{"compound": "ZrOs2 on a 4H-SiC(0001) substrate", "method": "ML-DFT (r2SCAN)", "γ_int [J/m²]": 1.13}
{"compound": "Tb on InAlP2(001)", "method": "ML-DFT (r2SCAN)", "γ_int [J/m²]": -3.11}
{"compound": "HfZr2Zn6", "space_group": "P6/mmm", "system": "(0001) surface", "method": "ML-DFT (r2SCAN)", "work function φ [eV]": 3.30}
{"compound": "scandium oxybromide", "space_group": "R-3m", "system": "(10-11)-oriented surface", "method": "ML-r2SCAN+rVV10", "ionization energy [eV]": 7.04}
{"compound": "orthorhombic RuAs2(101)/monoclinic BiO2(100)", "method": "ML-r2SCAN+rVV10 with HSE06 band edges", "valence band offset (RuAs2 relative to BiO2) [eV]": 1.48}
{"compound": "Na3PaTl4Br18", "space_group": "I-4m2", "method": "ML-r2SCAN+rVV10", "bulk modulus B [GPa]": 14.8}
{"compound": "Ca3ZnTe4", "space_group": "P-43m", "method": "ML-r2SCAN+rVV10", "remark": "without LO-TO splitting", "ω_max(Γ) [cm-1]": 206}
{"compound": "Sc7Si2Te2", "space_group": "Imm2", "system": "neutral Vac_Sc, Sc-rich", "method": "ML-DFT (r2SCAN)", "formation enthalpy [eV]": 1.21}
{"compound": "glassy Zr–Hf–Al–La–O–N (22.8 at.% Zr, 6.3 at.% Hf, 6.3 at.% Al, 1.5 at.% La, 49.9 at.% O and 13.3 at.% N)", "method": "ML-DFT (r2SCAN)", "remark": "a learned potential made the glass", "static dielectric constant ε0": 23.1}
{"compound": "tetragonal Sn(110) deposited on monoclinic Pt3Si(10-1)", "method": "ML-r2SCAN+rVV10", "remark": "this method failed a lab check", "separation work [J/m²]": 2.42}
{"compound": "PbP2O7", "space_group": "Pa-3", "system": "H_i", "method": "ML-DD-RSH-CAM", "remark": "further charges may be stable", "(+/0) thermodynamic transition level above the valence band edge [eV]": 4.75}
{"compound": "Sc3AsO", "space_group": "Pm-3m", "system": "(110) surface", "method": "ML-r2SCAN+rVV10", "γ_surf [J/m²]": 1.09}
{"compound": "Ag(001) bonded to olivine-structured Mg2SiO4(100)", "method": "ML-r2SCAN+rVV10 with HSE06 band edges", "n-SBH [eV]": 3.52}
{"compound": "α-Al4SiC4", "system": "H_i, in the growth that favours it most", "method": "ML-r2SCAN with HSE06 band edges", "remark": "further charges may be stable", "defect formation energy E^f for a mid-gap Fermi level [eV]": 1.19}
{"compound": "Tl2Y4Cu4Se9", "space_group": "C2/m", "system": "(001)-oriented surface, from the bulk band edges", "method": "ML-DFT (r2SCAN)", "ionization energy [eV]": 4.65}
{"compound": "tetragonal AgGaSe2(101)/tetragonal CuGaS2(110)", "method": "ML-r2SCAN+rVV10 with HSE06 band edges", "valence band offset (AgGaSe2 relative to CuGaS2) [eV]": 0.00}